Compound, Space group, System, Functional, Remark, Result
Be4SeO3, No. 160, -, ML-r2SCAN, -, ε_∞ (r2SCAN) 3.9
melt-quenched amorphous Co54Ba20Fe26, -, -, ML-r2SCAN, a learned potential made the glass, dens. 6.5 g/cm³
"Si0.90625Ge0.03125Sn0.0625/Ge heterostructure, coherently strained to (001)-oriented Si0.34375Ge0.65625", -, -, ML-HSE06 + spin-orbit coupling, this method failed a lab check, conduction band offset of the second layer with respect to the first layer 0.6 eV
glassy 42.1ZnO–30.8SnO2–24.6ZrO2–2.6In2O3 (mol%), -, -, ML-r2SCAN, a learned potential made the glass, zero-frequency dielectric constant 17
Bi3Gd3As6O19, No. 187, -, ML-r2SCAN, -, "κ_L (avg., isotopically pure, 300 K, r2SCAN-BTE) 1.5 W/m-K"
ordered Sr0.0625Ca0.9375Bi2O4, No. 12, -, ML-HSE06, -, optical permittivity ε_opt 4.7
glassy As12Se88, -, -, ML-r2SCAN+rVV10, a learned potential made the glass, formation energy E_f 0.1 eV per atom
glassy 37Ta2O5–63SiO2 (mol%), -, -, ML-r2SCAN, a learned potential made the glass, energy of formation -2.9 eV per atom
amorphous Ge23Fe65Te12, -, -, ML-r2SCAN with HSE06's shift, a learned potential made the glass; this method failed a lab check, estimated Tauc band gap 2.4 eV
MgRhSe4, P2/m, -, ML-r2SCAN+rVV10, -, Drude plasma energy ħΩ_p 3.1 eV
MgSc2S4, Pnma, "interstitial Mg, in the growth that favours it most", ML-r2SCAN with HSE06 band edges, further charges may be stable, defect formation energy E^f for a mid-gap Fermi level 0.3 eV
BaTiO4, No. 33, -, ML-r2SCAN, -, optical permittivity ε_opt 3.7
Nb12Ga3AsO36, No. 8, -, ML-r2SCANh, without LO-TO splitting, highest optical phonon frequency at Γ 991 cm-1
Zn2PN3, No. 6, temperature: 300, ML-r2SCAN, -, "κ_L (avg., isotopically pure, 300 K, r2SCAN-BTE) 34 W/m-K"
glassy 58Bi2O3–42Ta2O5 (mol%), -, -, ML-r2SCAN+rVV10, a learned potential made the glass, formation energy E_f -2.2 eV per atom
Os(0001)/Sb2Te3 monolayer junction, -, -, ML-r2SCAN+rVV10 with HSE06 band edges, this method failed a lab check, Schottky barrier Φ_n -0.2 eV